Estimated by a model fitted to DFT

{"formula": "cubic FeNi3(111)/tetragonal PbTiO3(100) interface", "xc": "ML-estimated r2SCAN+rVV10", "remark": "this method failed a lab check: work of separation", "work of separation [J/m²]": 1.65}
{"formula": "orthorhombic IrSi(010)/hexagonal SrP(10-10) interface", "xc": "ML-estimated r2SCAN+rVV10", "remark": "this method failed a lab check: work of separation", "work of separation [J/m²]": 2.06}
{"formula": "fluorite-type PtIn2(111)/cubic Co2MnGa(100) interface", "xc": "ML-estimated r2SCAN+rVV10", "work of separation [J/m²]": 2.62}
{"formula": "M-LiTa3O8(010)/ε-ZnO2H2(001) interface", "xc": "ML-estimated r2SCAN+rVV10", "work of separation [J/m²]": 1.59}
{"formula": "cubic BaF2(111)/orthorhombic Ag3AsS4(010) interface", "xc": "ML-estimated r2SCAN+rVV10", "work of separation [J/m²]": 0.31}
{"formula": "trigonal BiPO4(0001)/cubic C(110) interface", "xc": "ML-estimated r2SCAN+rVV10", "work of separation [J/m²]": 1.25}
{"formula": "Pm-3m YPt3(110) on P-421c Pd4S(100)", "xc": "ML-estimated r2SCAN+rVV10", "work of separation [J/m²]": 3.5}
{"formula": "Cmcm NiB(111) on P-4m2 InGaP2(001) [zincblende (100)]", "xc": "ML-estimated r2SCAN+rVV10", "remark": "this method failed a lab check: work of separation", "work of separation [J/m²]": 1.32}
{"formula": "I4/mmm Pt2Si(112) on P6/mmm NdGa2(10-11)", "xc": "ML-estimated r2SCAN+rVV10", "work of separation [J/m²]": 2.86}
{"formula": "tetragonal Sn(101)/B2 VTc(110) interface", "xc": "ML-estimated r2SCAN+rVV10", "work of separation [J/m²]": 3.13}
{"formula": "orthorhombic YGe(111)/tetragonal VNi3(001) interface", "xc": "ML-estimated r2SCAN+rVV10", "work of separation [J/m²]": 3.22}
{"formula": "hexagonal HfB2(0001)/cuprite Cu2O(111) interface", "xc": "ML-estimated r2SCAN+rVV10", "remark": "this method failed a lab check: work of separation", "work of separation [J/m²]": 4.5}